Within ML-DFT-r2SCAN, Hf5InP (space group P4/mmm) is found to have an interband ε_2 at 1.25 eV of 32.1.